# Predictions of a model fitted to DFT

When BaLa2Te4 [Pmn21] is calculated with ML-r2SCAN+rVV10, the hole eff. mass (c direction) is 1.28 m_0.